formula; method; remark; Young's contact angle [deg]
TiN(001) deposited on ilmenite-structured MgTiO3(0001); ML-r²SCAN+rVV10; this method failed a lab check; 119
Tl(0001) deposited on rhombohedral perovskite-structured LaAlO3(11−20); ML-r²SCAN+rVV10; this method failed a lab check; 79